These calculated values have been blurred a little, so none is exact

When the Ca_Hf-Mg_Hf pair in monoclinic HfO2 is calculated with approximate HSE06 (remark: the host may rearrange around Ca_Hf–Mg_Hf(-2)), the energy released by the reaction Ca_Hf(-2) + Mg_Hf(0) → Ca_Hf–Mg_Hf(-2) is 0.3 eV.
We ran approximate HSE06 on Cd at a site normally held by Ga in the first coordination shell of F occupying one N site in wurtzite GaN and found that its charge-conserving binding energy for Cd_Ga(-1) + F_N(+2) → Cd_Ga–F_N(+1) is 1.81 eV.